Crystal & Symmetry & Case & Method & Remark & Result \\
\hline
In2Ge3Te6 & R-3m & (11-20) surface & an ML model of the study of adsorption in HSE06+D4 (starting from r2SCAN+rVV10's structures) & - & hydrogen adsorption energy E$_{ads}$ at the HSE06-D4 level 0.1 eV \\
Ca$_{2}$ScAl intermetallic & Amm2 & - & ML-r2SCAN & - & K$_{0}$ 34 GPa \\
C$_{26}$H$_{26}$O$_{2}$F$_{4}$ & P1 & - & ML-r2SCAN+rVV10 & - & m$_{h}$* 10 mₑ \\
La2ZnO4 & C2/m & - & ML-r2SCAN and HSE06 & - & ε$_{inf}$ 3.7 \\
Pd(111)–Ta$_{2}$O$_{5}$(110) interface & - & - & ML-r2SCAN+rVV10 with HSE06 band edges & - & electron Schottky barrier 2.5 eV \\
AlAs0.8125Sb0.1875/Al0.0625Ga0.9375As on In0.125Al0.875Sb(001) & - & - & ML-HSE06 with spin–orbit coupling & this method failed a lab check & E$_{c}$(Al$_{0.0625}$Ga$_{0.9375}$As) - E$_{c}$(AlAs$_{0.8125}$Sb$_{0.1875}$) -0.6 eV \\
Fe$_{2}$Si$_{2}$S$_{7}$ & P2$_{1}$/c & neutral S vacancy defect (Vac$_{\mathrm{S}}$), S-rich growth conditions & ML-r2SCAN & - & defect formation energy 1.7 eV \\
KCu$_{2}$Au$_{3}$ intermetallic & P6/mmm & - & ML-r2SCAN & - & estimated band-gap energy 0.0 eV \\
Ba$_{2}$Sr$_{2}$Ga$_{5}$AlO$_{12}$Te & C2 & - & ML-r2SCAN & - & K$_{0}$ 79 GPa \\
β-Al$_{0.5}$In$_{0.25}$Ga$_{1.25}$O$_{3}$/β-Al$_{0.75}$Lu$_{0.5}$Ga$_{0.75}$O$_{3}$ heterojunction grown on β-Al$_{0.5}$In$_{0.25}$Ga$_{1.25}$O$_{3}$(010) & - & - & an ML model of a dielectric-dependent hybrid with spin–orbit coupling & this method failed a lab check & E$_{c}$(β-Al$_{0.75}$Lu$_{0.5}$Ga$_{0.75}$O$_{3}$) - E$_{c}$(β-Al$_{0.5}$In$_{0.25}$Ga$_{1.25}$O$_{3}$) 1.0 eV \\
Au$_{2}$Se$_{3}$O$_{10}$ bilayer & - & - & ML-r2SCAN+rVV10 & this method failed a lab check & work of separation W$_{sep}$ 0.40 J m⁻² \\
C$_{12}$H$_{15}$ClN$_{4}$O$_{3}$ & P-1 & - & ML-HSE06 & - & estimated band-gap energy 3.4 eV \\